A fitted model's guesses for known or invented materials:

[ML-r2SCAN, quasi-harmonic to first order] ScInS3 (P61): direction-averaged linear expansion coefficient α_L(300 K) computed with the r2SCAN functional = 8.5 ppm/K